Surrogate-model predictions

Mo (110)/V2C (111) (ζ-Fe2N structure)
functional: ML-estimated r2SCAN+rVV10
remark: this method has passed no lab check, and failed one on pairs that react
ideal work of separation: 4.52 J m⁻²

Pnma Ru2Si(001) on Cmcm LaRh(010)
functional: ML-estimated r2SCAN+rVV10
ideal work of separation: 2.98 J m⁻²

Ca (001)/YVO4 (110) (zircon structure)
functional: ML-estimated r2SCAN+rVV10
remark: this method failed a lab check: a work of adhesion's change between two substrates
ideal work of separation: 1.33 J m⁻²

BaS3 (001)/SiC (100) [F-43m]
functional: ML-estimated r2SCAN+rVV10
ideal work of separation: 2.9 J m⁻²

Pt2Si (100)/BeTe (110)
functional: ML-estimated r2SCAN+rVV10
remark: this method failed a lab check: work of separation
ideal work of separation: 1.13 J m⁻²

Pm (0001)/V3Si (111)
functional: ML-estimated r2SCAN+rVV10
ideal work of separation: 3.42 J m⁻²

Ir (110)/PtCoO2 (01-12)
functional: ML-estimated r2SCAN+rVV10
ideal work of separation: 3.15 J m⁻²

LaNi2 (100)/hexagonal GaN (10-10)
functional: ML-estimated r2SCAN+rVV10
remark: this method failed a lab check: work of separation
ideal work of separation: 2.45 J m⁻²